Estimates, from a fitted model

Columns: ML-estimated static dielectric constant; ML-estimated fundamental band gap [eV]; ML-estimated energy of formation [eV/atom]
Na2MnO3 | 10 1.9 -1.9
Cs₃DyTi₂O₇ | 13 4.2 -3.0
Co(BrO₃)₂ | 6.0 3.7 -0.27
NiBi2O4 | 20 2.5 -1.3
Y2MnCuS6 | 15 1.1 -1.5
SrZr₃Ti₄O₁₅ | 70 3.3 -3.5
Ba₂YbNbLa₀.₀₁₄₄Ce₀.₀₀₃₆O₆.₀₃₆ | 35 3.9 -3.5
Fe₂SO₃ | 10 2.1 -1.4